# Output of a DFT surrogate for possibly hypothetical materials (not calculations)

| compound | symmetry | functional | predicted Eg^dir (with SOC) [eV] |
|---|---|---|---|
| Ra2BaTeO6 | Fm-3m | ML-HSE06 | 5.10 |
| AuBaF5 | P-1, triclinic | ML-HSE06 | 4.48 |
| AlInTeSe | P1, triclinic | ML-r²SCAN+rVV10 | 1.35 |
| WTi2SrO8 | C2/m, monoclinic | ML-r2SCAN | 2.86 |